In2NiBiS6 (space group No. 11) by ML-r²SCAN+rVV10 → shear modulus of elasticity 19.7 GPa
Pt10CoTaSr10 (space group No. 156) by ML-r²SCAN → shear modulus of elasticity 24.2 GPa
film of Fm-3m Cu(111) on C2/c SrAl4O7(100) by ML-r²SCAN+rVV10 with HSE06 band edges (remark: this method failed a lab check) → electron barrier height 2.22 eV
R-3m Bi2Te2S(0001) on I4mm BaSrTi2O6(110) [perovskite (100)] by ML-r²SCAN+rVV10 (remark: this method failed a lab check) → separation work 0.38 J/m^2
a-Si0.95Zr0.05O1.455N0.364 by ML-r²SCAN+rVV10 (remark: a learned potential made the glass) → dens. 2.55 g/cm3
Ba2Al3Si (space group Fmmm), (111) surface by ML-RPBE → DFT (RPBE) adsorption energy for N* -0.80 eV
Sn5Rb2As6 (space group No. 217) by ML-r²SCAN → r2SCAN electronic dielectric constant 11.6
P42/mnm ZnF2(100)/I4/mcm Zr2Si(101) interface by ML-r²SCAN+rVV10 (remark: this method failed a lab check) → separation work 2.45 J/m^2
amorphous 81ZrO2–19MgO (mol%) by ML-r²SCAN+rVV10 (remark: a learned potential made the glass) → E_form -3.56 eV atom⁻¹
Bi2DyO4I (space group No. 123), Co incorporated on the Dy sublattice by ML-r²SCAN with HSE06 band edges (remark: further charges may be stable; 4f levels left out) → E(0/+1) - E_VBM 0.08 eV
Cr3Os on top of a-SiO2 by ML-r²SCAN (remark: a learned potential made the glass; this method failed a lab check) → effective work function 4.14 eV
In3AsSe6 (space group P-1), N on Se's site by ML-HSE (remark: further charges may be stable) → E(0/+1) - E_VBM 0.15 eV